These calculated values have been blurred a little, so none is exact

approximate HSE06 gives the S_O-O_i pair in α-quartz SiO2 a transition level above valence band (0/-2) of 5.2 eV. approximate HSE06 predicts that the S_O-Cu_i complex in monoclinic HfO2 (remark: a level of S_O–Cu_i may be missing) has a transition level above valence band (+2/+1) of 1.6 eV.